Neural-network predictions for materials that may not exist (not simulated directly):

With ML-r2SCAN, we obtain for a LiBe3BO5(111) slab (P21, No. 4) an ionisation energy of 6.41 eV.
Calculations on the β-Al0.75In0.5Ga0.75O3/β-In0.25Ga1.75O3 heterojunction, strained to β-Al0.5Ga1.5O3 (001) with an ML model of a dielectric-dependent hybrid + spin-orbit coupling (remark: this method failed a lab check) yield a barrier height for holes going from the first layer to the second layer of 0.11 eV.
Calculations on BiMnTe3 (P21/m, No. 11) with ML-r2SCAN+rVV10 yield a shear modulus of 12.3 GPa.
Calculations on Co3CuP16Os12 (P42/mcm, No. 132) with ML-r2SCAN yield an intrinsic resistivity at 300 K of 35.2 μΩ-cm.
With ML-PBEsol, we obtain for K3AuSn4 (Pmmn, No. 59) an incompressibility of 17.4 GPa.
Calculations on Pd2TeGe (Pmma, No. 51) with ML-r2SCAN yield an enthalpy of formation of -0.31 eV/atom.
With ML-r2SCAN, we obtain for Sc3HfFe8 (R3m, No. 160) an enthalpy of formation of -0.18 eV/atom.
Calculations on Rb3BiO4 (P-1, No. 2) with ML-r2SCAN (remark: without LO-TO splitting) yield a highest phonon wavenumber at q = 0 (without LO–TO splitting) of 624 cm-1.
Calculations on gadolinium vacancy hopping in gadolinium digermanate (C2/m, No. 12) (ion charge: 3, path: the easiest) with ML-r2SCAN on a learned potential's paths yield a migration barrier of 1.69 eV.
Calculations on GaAs0.5P0.5/GaAs0.9375P0.0625 on GaAs(001) with ML-HSE06 + spin-orbit coupling (remark: this method failed a lab check) yield a barrier height for holes going from the first layer to the second layer of -0.13 eV.
Calculations on a W (110) [Im-3m] contact to hexagonal AgAlO2 (10-10) with ML-r2SCAN+rVV10 with HSE06 band edges (remark: this method failed a lab check) yield an n-type barrier height of 0.90 eV.
Calculations on oxygen incorporated on the phosphorus sublattice (OP) in iron tetraphosphide (P21/c, No. 14) with ML-r2SCAN with HSE06 band edges (remark: further charges may be stable) yield an ε(+1/0) − E_v of 1.19 eV.
Calculations on a Ta2C contact to Si (111) with ML-r2SCAN with HSE06 band edges (remark: this method failed a lab check) yield an n-type barrier height of 0.39 eV.
Calculations on a dilute Sc solute in zinc metal (Fm-3m, No. 225) with ML-r2SCAN yield a ΔH_sol (elemental solute reference) of -1.04 eV.
With ML-HSE06, we obtain for SrPt2Au3 (P6/mmm) a predicted energy gap of 0.00 eV.
Calculations on LiGd2SbO6 (P21/c, No. 14) with ML-r2SCAN yield an enthalpy of formation of -2.85 eV/atom.
Calculations on MoS2 monolayer in contact with NbSe2 with ML-r2SCAN+rVV10 with HSE06 band edges (remark: this method failed a lab check) yield an n-type barrier height of 1.42 eV.
With ML-r2SCAN, we obtain for Ti3Pt/a-HfO2 (remark: a learned potential made the glass; this method failed a lab check) a Φ_m,eff of 3.60 eV.
Calculations on Ag vacancy in Ag2Al2Te3Se (C2) with ML-DD-RSH-CAM (remark: further charges may be stable) yield an acceptor ionization energy (0/-1) of 0.05 eV.
Calculations on silicon incorporated on the nitrogen sublattice (SiN) in Mg2TaN3 (C2/m, No. 12) with ML-HSE06 (remark: further charges may be stable) yield an ε(+1/0) − E_v of 1.44 eV.
Calculations on CsLiMnBr4 (P21/m, No. 11) with ML-r2SCAN+U+rVV10 yield an effective mass of holes of 2.17 m_0.
Calculations on La4AlInGe2 (P21/m, No. 11) with ML-r2SCAN yield an incompressibility of 55 GPa.
With ML-r2SCAN+rVV10 with HSE06 band edges, we obtain for rhombohedral RbErS2 (0001) covered by orthorhombic K2S3 (100) (remark: 4f levels left out) a barrier height for holes going from the film to the substrate of -1.45 eV.
Calculations on Ni26RhPt50Cu (P3, No. 143) with ML-r2SCAN yield a predicted energy gap of 0.00 eV.
With ML-r2SCAN, we obtain for Zr2ReSi3OsW2 (P4mm, No. 99) a plasma frequency of 3.35 eV.
With ML-r2SCAN and r2SCAN+rVV10, we obtain for SiGeTe2S2 (C2/c, No. 15) a static ε_r of 8.5.
Calculations on Ta3BeSe3 (Cmcm, No. 63) with ML-r2SCAN yield an enthalpy of formation of -0.68 eV/atom.
With ML-r2SCAN+rVV10, we obtain for an ordered BeSe0.25S0.75(1-12) slab (P-1, No. 2) (from the bulk band edges) an ionisation energy of 6.38 eV.
With ML-RPBE, we obtain for a pyrochlore dysprosium ruthenate(110) slab a H adsorption energy (RPBE) of -1.02 eV.
Calculations on a hexagonal YSi2 (11-20) contact to rhombohedral Bi4Te3 (10-11) with ML-r2SCAN+rVV10 with HSE06 band edges (remark: this method failed a lab check) yield an n-type barrier height of 0.01 eV.
With ML-HSE06 + spin-orbit coupling, we obtain for the CdS/In0.125Al0.875As0.125P0.0625Sb0.8125 heterojunction, strained to ZnTe (001) (remark: this method failed a lab check) a barrier height for holes going from the first layer to the second layer of -1.54 eV.
Calculations on a-Ir77Si23 with ML-r2SCAN (remark: a learned potential made the glass; the modulus is about 15% above a fully relaxed glass's) yield a tensile modulus of 169 GPa.